## monoclinic Er<sub>4</sub>ZnS<sub>7</sub> in Cm
ML-DFT-r2SCAN results
electron effective mass m*: 0.5 mₑ

## monoclinic Sc<sub>2</sub>PdSn<sub>2</sub> in C2/m, Pd vacancy (V<sub>Pd</sub>) diffusion, path: the easiest
ML-r²SCAN on a learned potential's paths results
diffusion energy barrier: 1.4 eV

## monoclinic LiFeGe in P2<sub>1</sub>/m
ML-DFT-PBEsol results
resistivity ρ at 300 K: 90 μΩ cm

## LiBaAgSiTe4 in I-4, (100) surface, from the bulk band edges
ML-DFT-HSE06 results
ionization potential (IP): 5.3 eV

## (100) monoclinic AgZn<sub>2</sub> surface in Cm
ML-DFT-r2SCAN results
surface energy γ: 0.9 J/m^2

## tetragonal ScAuS in P4/nmm, neutral Sc vacancy (V<sub>Sc</sub>), Sc-rich
ML-DFT-r2SCAN results
formation enthalpy: 4.4 eV

## interface of YAl<sub>0.25</sub>In<sub>0.75</sub>O<sub>3</sub> with Ba<sub>0.5</sub>Ca<sub>0.5</sub>TiO<sub>3</sub>, pseudomorphic on AgNbO<sub>3</sub>(001)
an ML model of a dielectric-dependent hybrid + spin-orbit coupling results
remark: this method failed a lab check
ΔE<sub>c</sub> (Ba<sub>0.5</sub>Ca<sub>0.5</sub>TiO<sub>3</sub> relative to YAl<sub>0.25</sub>In<sub>0.75</sub>O<sub>3</sub>): -1.9 eV

## monolayer MoSSe (Se side down) on Cu3Au(111)
ML-r²SCAN+rVV10 with HSE06 band edges results
remark: this method failed a lab check
electron barrier height: 0.8 eV

## (010) orthorhombic Zn<sub>3</sub>Si<sub>4</sub>GeAs<sub>8</sub> surface in Pba2
ML-DFT-r2SCAN results
ionization potential (IP): 4.9 eV

## tetragonal Cu<sub>2</sub>HfF<sub>8</sub> in P-4m2, substitutional O on the F site (O<sub>F</sub>)
ML-DD-RSH-CAM results
remark: further charges may be stable
(-/0) acceptor level above the valence band: 5.9 eV

## rhombohedral HfMn<sub>2</sub>BeNbPt<sub>6</sub> in R32
ML-DFT-r2SCAN results
estimated E<sub>gap</sub>: 0.0 eV

## Ge (001)–Zr<sub>2</sub>Pd interface
ML-r²SCAN with HSE06 band edges results
remark: this method failed a lab check
electron barrier height: 0.4 eV